Surrogate-model predictions

compound	theory	remark	ideal work of separation [J/m2]
NbTe2 (10-1) [C2/m] grown on CaWO4 (001) [I41/a]	surrogate r2SCAN+rVV10	this method failed a lab check: work of separation	0.28
V3Si (100) [Pm-3n] grown on W (110) [Im-3m]	surrogate r2SCAN+rVV10	-	5.21
AuSn (10-10) [P63/mmc] grown on ThCl4 (001) [I41/amd]	surrogate r2SCAN+rVV10	this method failed a lab check: work of separation	0.27
I4/mcm Fe2B(101) on Pnma NiSi(001)	surrogate r2SCAN+rVV10	-	4.05
SrBi2O4 (100) [C2/m] grown on PdSe2 (001) [Pbca]	surrogate r2SCAN+rVV10	-	0.34
TaS2 (0001) [P63/mmc] grown on RbTmO2 (0001) [R-3m]	surrogate r2SCAN+rVV10	this method failed a lab check: work of separation	0.63
ZrB2 (11-20) [P6/mmm] grown on ScAl3 (100) [Pm-3m]	surrogate r2SCAN+rVV10	-	3.21
Sm2O2Te (102) [I4/mmm] grown on La2GeI2 (0001) [R-3m]	surrogate r2SCAN+rVV10	-	0.25
Fe3O4 (110) [Fd-3m] grown on PtAl (110) [P213]	surrogate r2SCAN+rVV10	-	1.94
Al (110) [Fm-3m] grown on Ti (10-10) [P63/mmc]	surrogate r2SCAN+rVV10	-	3.53
P63/mmc MoS2(0001) on P-3m1 Hf2N2S(0001)	surrogate r2SCAN+rVV10	-	0.37
Ti3InN (100) [Pm-3m] grown on PdSe2 (001) [Pbca]	surrogate r2SCAN+rVV10	this method failed a lab check: work of separation	2.65